Estimates, from a fitted model

For each compound: ML-estimated band gap E_g [eV]; ML-estimated shear modulus [GPa]; ML-estimated Young's modulus E [GPa]
Tb0.2La0.8Br3 = 5.07 13.1 33.9
Mg0.12Cd3.88Sb2Bi3 = 0.26 12.7 35.3
SnTe0.06Se1.94 = 1.13 18.4 45.3
SrCrHg3N2O10 = 2.78 18.6 48.5
BaCeSe3 = 1.70 21.1 55
Tl2Ga2TeS3 = 2.04 15.6 38.8
K0.94Cs0.06TiAsO5 = 3.22 42.4 111
VNa0.82Li0.18I2O8 = 2.51 21.3 52
NaGa0.06Au0.94S4O14 = 2.59 12.2 30.4
KHoTe2 = 2.36 18.8 46.3
Cd2Mn2O7 = 1.71 45.1 120
Dy0.32Y3.68Al2O9 = 6.18 71 183
La1.94Y0.06Mn2Se2O3 = 1.45 42.2 106
Ca0.9981La0.0019MoO3 = 0.72 79 206
Pd0.8Pt0.2SO3 = 2.17 14.0 34.9
B5H2Cl2.76Br0.24O = 4.93 6.3 15.8
RbTmSnSe4 = 1.83 12.7 32.4
Pbam Hf0.3Zr0.7PbO3 = 3.52 56 140
CsZn4Al5Se12 = 3.22 19.5 50.0
Na5In3Hg2Pb4S17 = 2.11 14.4 36.7
MgCuSe2 = 1.16 16.8 45.5
Cu3Te2Cl2 = 1.12 12.7 33.8
Cs2Sn3Sb2S8Se2 = 2.07 11.9 29.8
cubic Er0.9Tm0.1Ni0.96Sb (F-43m) = 0.18 59 144